V4GaAgO12 (space group P-1) exhibits an ML-estimated volume per atom of 14.33 Å^3.